At the ML-r2SCAN meta-GGA level, melt-quenched amorphous Ge–Te–Se (24 at.% Ge, 51 at.% Te and 25 at.% Se) (remark: a learned potential made the glass) shows a static dielectric constant of 18.1. According to ML-r2SCAN meta-GGA, amorphous Sn73Ti27 oxide (remark: a learned potential made the glass) has a static dielectric constant of 16.8. At the ML-r2SCAN meta-GGA level, melt-quenched amorphous SiBBiOx (Si:B:Bi = 60:20:20) (remark: a learned potential made the glass) shows a static dielectric constant of 6.28. At the ML-r2SCAN meta-GGA level, melt-quenched amorphous Nb-Si-O-N (cation ratio Nb:Si = 73:27, N/(N+O) = 0.43) (remark: a learned potential made the glass) shows a static dielectric constant of 22.0. At the ML-r2SCAN meta-GGA level, melt-quenched amorphous AlTeOx (Al:Te = 55:45) (remark: a learned potential made the glass) shows a static dielectric constant of 12.1. At the ML-r2SCAN meta-GGA level, melt-quenched amorphous TaTiZrOx (Ta:Ti:Zr = 51:44:5) (remark: a learned potential made the glass) shows a static dielectric constant of 23.2. At the ML-r2SCAN meta-GGA level, melt-quenched amorphous In–Ge–Se (32 at.% In, 45 at.% Ge and 23 at.% Se) (remark: a learned potential made the glass) shows a static dielectric constant of 26.9. According to ML-r2SCAN meta-GGA, melt-quenched amorphous GaHfSiZnOx (Ga:Hf:Si:Zn = 43:24:22:11) (remark: a learned potential made the glass) has a static dielectric constant of 11.1. According to ML-r2SCAN meta-GGA, melt-quenched amorphous Ge–As–Se (19 at.% Ge, 14 at.% As and 67 at.% Se) (remark: a learned potential made the glass) has a static dielectric constant of 8.5. At the ML-r2SCAN meta-GGA level, amorphous In70Hf24Zn6 oxide (remark: a learned potential made the glass) shows a static dielectric constant of 17.2. At the ML-r2SCAN meta-GGA level, melt-quenched amorphous Si-B-O-N (cation ratio Si:B = 57:43, N/(N+O) = 0.65) (remark: a learned potential made the glass) shows a static dielectric constant of 5.93. According to ML-r2SCAN meta-GGA, amorphous Ta88La8Si4 oxide (remark: a learned potential made the glass) has a static dielectric constant of 18.3. At the ML-r2SCAN meta-GGA level, melt-quenched amorphous AlZnOx (Al:Zn = 53:47) (remark: a learned potential made the glass) shows a static dielectric constant of 10.0. According to ML-r2SCAN meta-GGA, amorphous Ag36S50Se14 (remark: a learned potential made the glass) has a static dielectric constant of 17.7. At the ML-r2SCAN meta-GGA level, melt-quenched amorphous aluminum silicon strontium oxide (Si/(Al+Si+Sr) = 0.11, Sr/(Al+Si+Sr) = 0.07) (remark: a learned potential made the glass) shows a static dielectric constant of 8.3. At the ML-r2SCAN meta-GGA level, amorphous Sn52In25Hf23 oxide (remark: a learned potential made the glass) shows a static dielectric constant of 15.9.